intermetallic Yb3GaSn2Mg9 (P-3m1, trigonal) by ML-HSE06 hybrid DFT → predicted band gap 0.00 eV